Compound, Method, Interface energy [J/m²]
CoAl/Ge(111) Schottky contact, ML-r²SCAN, 1.2
MnAs on AlN(000-1), ML-r²SCAN, 2.9
Yb/H-terminated diamond(100) Schottky contact, ML-r²SCAN, 1.1
RhGe/ZnSe(110) Schottky contact, ML-r²SCAN, 1.3